Surrogate-model predictions

PbSe(100)/LuNiSb(110) by estimated r2SCAN+rVV10 -> work of interfacial separation 1.17 J m-2
Ta5B6(010)/NbB2(10-11) by estimated r2SCAN+rVV10 -> work of interfacial separation 4.21 J m-2
Pb(001) bonded to orthorhombic perovskite-structured LaInO3(100) by estimated r2SCAN+rVV10 (remark: this method failed a lab check: a work of adhesion's change between two substrates) -> work of separation (WoS) 0.64 J m-2
MgAl2O4(100)/BaWO4(001) by estimated r2SCAN+rVV10 -> work of interfacial separation 1.91 J m-2
Immm Sr2PdO3(001) on I222 Ag2BaSnS4(010) by estimated r2SCAN+rVV10 -> work of interfacial separation 0.41 J m-2
P63/mmc TaS2(0001) on P-62m Pd2Ge(10-10) by estimated r2SCAN+rVV10 -> work of interfacial separation 1.23 J m-2
AcOBr(001)/PtS2(0001) by estimated r2SCAN+rVV10 -> work of interfacial separation 0.27 J m-2
B13C2(0001)/AuBr(001) by estimated r2SCAN+rVV10 (remark: this method failed a lab check: work of separation) -> work of interfacial separation 0.49 J m-2
Cu(111) bonded to rock salt-structured NaCl(110) by estimated r2SCAN+rVV10 (remark: this method failed a lab check: a work of adhesion's change between two substrates) -> work of separation (WoS) 0.56 J m-2
C2/m Nb2Se(001) on I4/mcm Nb5Si3(110) by estimated r2SCAN+rVV10 -> work of interfacial separation 2.69 J m-2
P-43m Cu3TaSe4(110) on F-43m ZnS(110) by estimated r2SCAN+rVV10 -> work of interfacial separation 0.75 J m-2
ZrW2(100)/ThTe(100) by estimated r2SCAN+rVV10 -> work of interfacial separation 4.15 J m-2